Estimated by a model fitted to DFT

1. monoclinic InGaZnO₄ (IGZO) (P2/m), Na-vacancy pair (Na_In–V_O), ordered alloy phase: ML-predicted HSE06 hybrid DFT (remark: shallow levels aren't counted) transition level above valence band (+2/+1) 0.03 eV
2. 4H-SiC (P63mc), Ge on C's site next to Hf on Si's site: ML-estimated HSE06 hybrid DFT (remark: shallow levels aren't counted) transition level above valence band (+1/0) 0.61 eV
3. diamond cubic Si (Fd-3m), Ag on Si's site next to interstitial Co: estimated HSE06 hybrid DFT binding energy (positive if they attract) (Ag_Si(0) + Co_i(+1) → Ag_Si–Co_i(+1)) 0.7 eV
4. zinc-blende SiGe (F4̄3m), Ba-H pair (Ba_Ge–Hᵢ), ordered alloy phase: ML-estimated HSE06 hybrid DFT (remark: shallow levels aren't counted) transition level below conduction band (0/-1) 0.58 eV
5. anatase titanium dioxide (I4₁/amd), Ni-S pair (Ni_Ti–S_O): estimated HSE06 hybrid DFT binding energy (positive if they attract) (Ni_Ti(0) + S_O(+6) → Ni_Ti–S_O(+6)) 1.85 eV
6. α-quartz silica (P3₂21), C-vacancy pair (C_O–V_Si): estimated HSE06 hybrid DFT (remark: shallow levels aren't counted) transition level above valence band (-2/-3) 6.82 eV
7. GaAs (gallium arsenide), Mg-Na pair (Mg_Ga–Na_Ga): estimated HSE06 hybrid DFT binding energy (positive if they attract) (Mg_Ga(-1) + Na_Ga(0) + h⁺ → Mg_Ga–Na_Ga(0)) 0.33 eV
8. ZnO (zinc oxide), In on the Zn site next to an interstitial vanadium atom: estimated HSE06 hybrid DFT binding energy (positive if they attract) (In_Zn(+1) + vanadium_i(+2) → In_Zn–vanadium_i(+3)) -1.04 eV
9. alpha-alumina, Hf-Li pair (Hf_Al–Liᵢ): estimated HSE06 hybrid DFT binding energy (positive if they attract) (Hf_Al(-1) + Li_i(-1) → Hf_Al–Li_i(-2)) 1.78 eV
10. AlN (aluminum nitride), Li-N pair (Li_Al–N_Al): ML-estimated HSE06 hybrid DFT (remark: shallow levels aren't counted) transition level below conduction band (0/-1) 3.31 eV
11. orthorhombic HfO₂ (hafnium oxide) (Pca2₁), W-W pair (W_Hf–W_Hf): ML-HSE06 hybrid DFT (remark: shallow levels aren't counted) transition level above valence band (0/-1) 4.73 eV
12. tetragonal SnO (tin monoxide) (P4/nmm), Agᵢ migration, tetragonal, charge state +2: ML-r2SCAN meta-GGA migration barrier 0.54 eV
13. β-Si3N4 (P63/m), vacancy of N next to a vacancy of Si: surrogate HSE06 hybrid DFT binding energy (positive if they attract) (v_N(+1) + v_Si(-1) → v_N–v_Si(0)) 3.63 eV
14. bixbyite In2O3 (Ia-3), C on O's site next to La on In's site: ML-HSE06 hybrid DFT (remark: shallow levels aren't counted) transition level above valence band (+4/+2) 2.21 eV
15. 2H-molybdenum disulfide (P6₃/mmc), Te-F pair (Te_S–Fᵢ): ML-HSE06 hybrid DFT binding energy (positive if they attract) (Te_S(0) + F_i(-1) + h⁺ → Te_S–F_i(0)) 0.19 eV
16. monoclinic HfZrO₄ (HZO) (Pc), S-Zn pair (S_O–Zn_Hf), ordered alloy phase: ML-estimated HSE06 hybrid DFT binding energy (positive if they attract) (S_O(+4) + Zn_Hf(-2) → S_O–Zn_Hf(+2)) 3.66 eV
17. cubic scandium oxide (Ia3̄), Br-Zn pair (Br_O–Zn_Sc): estimated HSE06 hybrid DFT binding energy (positive if they attract) (between neutral defects) 5.54 eV
18. ZnSe (F-43m), Ru migration by the interstitial mechanism, zinc-blende, charge +3: estimated r2SCAN meta-GGA migration barrier 1.03 eV
19. 2H-WSe2 (P63/mmc), Cu on W's site next to interstitial Fe: surrogate HSE06 hybrid DFT binding energy (positive if they attract) (Cu_W(-1) + Fe_i(+1) → Cu_W–Fe_i(0)) 1.67 eV
20. beta-gallium oxide, As-Mg pair (As_O–Mg_Ga): estimated HSE06 hybrid DFT binding energy (positive if they attract) (As_O(0) + Mg_Ga(-1) → As_O–Mg_Ga(-1)) -0.16 eV
21. CuAu-I ordered InGaAs2 (P-4m2), Be on Ga's site next to Na on In's site, an ordered alloy: estimated HSE06 hybrid DFT (remark: shallow levels aren't counted) transition level above valence band (-1/-2) 0.31 eV
22. GaP (gallium phosphide), Snᵢ migration, charge state 0: ML-predicted r2SCAN meta-GGA migration barrier 0.86 eV
23. monoclinic zirconia (P2₁/c), Mo-Ta pair (Mo_Zr–Ta_Zr): surrogate HSE06 hybrid DFT binding energy (positive if they attract) (between neutral defects) 0.34 eV
24. CdTe (cadmium telluride), Siᵢ migration, charge state +1: estimated r2SCAN meta-GGA migration barrier 0.66 eV